Formula & Symmetry & Method & Remark & Result \\
\hline
hexagonal PtSn (10$\bar{1}$1) on top of hexagonal CdSe (11$\bar{2}$0) & - & ML-r2SCAN+rVV10 with HSE06 band edges & this method failed a lab check & n-SBH 0.17 eV \\
CsPd$_2$Se$_2$ (cesium palladium selenide) & I4/mmm & ML-HSE06 & - & estimated bandgap 0.00 eV \\
BaLa$_2$H$_8$ (barium lanthanum hydride) & Pmc2$_1$ & ML-r²SCAN & - & ion-clamped dielectric constant 5.33 \\
Sr6Te3Se2S & C2/m & ML-r2SCAN and r2SCAN+rVV10 & - & static k value 10.7 \\